Estimated by a model fitted to DFT

Within estimated HSE06, Bi interstitial [-1] in Y3Al5O12 (garnet) is found to have a migration barrier of 0.9 eV.

The Ag_Cd-Sr_Cd complex in zinc-blende CdTe (F-43m) was studied in ML-predicted HSE06 (remark: shallow levels aren't counted), where its E(0/-1) − E_VBM equals 0.2 eV.

A single Cu atom replacing Hf and Mg substituting for Hf side by side in polar orthorhombic HfO2 was studied in estimated HSE06 (remark: shallow levels aren't counted), where its energy of the -3/-4 transition above the valence band top equals 2.37 eV.

Within estimated HSE06, a Sn_Zr substitution beside Li at a Zr site in monoclinic ZrO2 (remark: shallow levels aren't counted) is found to have an energy of the -3/-5 transition below the conduction band bottom of 0.58 eV.

Cr_i in the +2 charge state in GaN (wurtzite) was studied in ML-predicted HSE06, where its migration energy equals 1.54 eV.

Within ML-predicted HSE06, a nearest-neighbor pair of P substituting for Zn and Ag in place of one In atom in crystalline InGaZnO4, with Ga and Zn ordered in rows is found to have a complex binding energy for total charge -1 of 0.85 eV.

Within surrogate r2SCAN, Re on interstitial sites with charge +2 in SiC (3C) is found to have a long-range migration barrier of 2.01 eV.

Substitutional Zn on the Si sublattice diffusing with a Si vacancy in TiSi2 (C54) was studied in ML-predicted r2SCAN, where its migration energy equals 1.11 eV.

Vacancy-mediated Mg_Ta (V_Ta partner) in bcc Ta was studied in ML-predicted r2SCAN, where its migration barrier equals 0.79 eV.

Within estimated r2SCAN, P on Ge moving with a neighbouring V_Ge in the +1 charge state in Ge (diamond-cubic) is found to have a migration energy of 1.31 eV.

Within estimated HSE, vanadium in an interstitial position adjacent to substitutional Se on the S site in tungstenite (WS2) (P6_3/mmc) is found to have a binding energy Eb (Se(S)⁰ + vanadium(i)⁰ -> (Se(S)-vanadium(i))⁰, positive = bound) of 0.03 eV.

Within estimated r2SCAN, N_i in the 0 charge state in zinc-blende ZnS is found to have a diffusion barrier of 1.51 eV.

Within ML-HSE06, the O_i defect directly beside substitutional Ca on the Al site in α-Al2O3 is found to have a binding energy of the complex formed via Ca_Al(-1) + O_i(+1) → Ca_Al–O_i(0) of 1.32 eV.

In on the B sublattice directly beside a single Sn atom replacing B in h-BN (P63/mmc) was studied in ML-HSE06, where its binding energy with pair and constituents neutral equals 0.19 eV.

The nearest-neighbour pair of Te substituting for P and Sn occupying one Ga site in zinc-blende GaP was studied in surrogate HSE06, where its binding energy of the +2 complex equals -0.59 eV.

Mn on Al's site next to Zr on Al's site in wurtzite AlN was studied in surrogate HSE06, where its energy gain upon Mn_Al(+1) + Zr_Al(+1) → Mn_Al–Zr_Al(+2) equals -0.34 eV.

Within surrogate HSE06, the nearest-neighbour configuration of B on the Ga sublattice and Hf at a site normally held by Ga in β-Ga2O3 is found to have a charge-neutral pair binding energy of 0.19 eV.

A single Be atom replacing Y directly beside C at an interstitial site in bixbyite Y2O3 was studied in estimated HSE06 (remark: shallow levels aren't counted), where its transition level above valence band (+3/+1) equals 2.61 eV.

The nearest-neighbour configuration of F occupying one Si site and a single C atom replacing Si in zinc-blende SiGe (an ordered alloy) was studied in surrogate HSE06, where its association energy for C_Si(0) + F_Si(-1) → C_Si–F_Si(-1) equals 0.44 eV.

Within estimated HSE06, interstitial Be next to interstitial Si in Si-I (remark: shallow levels aren't counted) is found to have a ε(+2/+1) above the valence band maximum of 0.36 eV.

Substitutional hafnium on the gallium sublattice next to a sodium interstitial in zinc-blende GaAs was studied in ML-predicted HSE06, where its binding energy for E_F pinned at the conduction band's bottom equals 0.01 eV.

The 1NN complex of Be substituting for C with the Co_i defect in cubic diamond (C) was studied in ML-estimated HSE06, where its binding energy (positive if they attract) (Be_C(0) + Co_i(+1) → Be_C–Co_i(+1)) equals 2.59 eV.

W on Zn moving with a neighbouring V_Zn carrying total charge +2 in zinc-blende ZnTe was studied in ML-estimated HSE06, where its migration barrier equals 1.89 eV.

Within ML-estimated HSE06, Cr on interstitial sites with charge +1 in rutile GeO2 is found to have a migration energy of 0.54 eV.

Within ML-HSE06, the C_O-Mn_Mg complex in rock-salt MgO is found to have a binding energy (positive if they attract) (C_O(-2) + Mn_Mg(0) → C_O–Mn_Mg(-2)) of 0.86 eV.

Silicon-site arsenic next to a vanadium interstitial in alpha-quartz O2Si (P3_221) was studied in surrogate HSE06, where its Eb for n-type limit, EF = Ec (> 0 is attractive) equals 0.83 eV.

The Mo_Al–V_Al complex in charge state 0 in AlAs (F-43m) (zinc-blende) was studied in estimated HSE06, where its migration barrier equals 2.12 eV.

Within surrogate HSE06, Cu_i carrying total charge 0 in LiTaO3 (R3c) (rhombohedral) is found to have a hopping barrier for long-range diffusion of 0.84 eV.

Within ML-r2SCAN, Nb_Zr + V_Zr complex in ZrN (Fm-3m) (rock-salt) is found to have a rate-limiting migration barrier of 4.38 eV.

An Ag atom occupying a Ti site next to a Ga atom occupying a Ti site in rutile TiO2 was studied in ML-estimated HSE06, where its pair binding energy at total charge -1 equals 0.29 eV.

Within ML-estimated HSE06, a F atom at an interstitial site beside substitutional C on the O sublattice in hexagonal La2O3 (remark: shallow levels aren't counted) is found to have a transition level above valence band (+1/-1) of 3.23 eV.

Within ML-estimated HSE06, substitutional Mg on the In site with F on the P sublattice as its nearest neighbour in zinc-blende InP is found to have a charge-neutral pair binding energy of 1.93 eV.